IrBi4 (R-3m) by ML-PBEsol + SOC -> intrinsic resistivity at 300 K 62 uOhm cm
melt-quenched amorphous GeSiSbP (atomic ratio Ge:Si:Sb:P = 38:33:5:24) by ML-r²SCAN+rVV10 (remark: a learned potential made the glass) -> ΔE_form 0.08 eV atom⁻¹
LaHfGe (I4/mmm) by ML-r2SCAN -> formation energy from the elements -0.68 eV atom⁻¹
CaMnSi (P4/nmm), neutral manganese vacancy, manganese-rich environment by ML-r²SCAN+rVV10 -> E_f 1.91 eV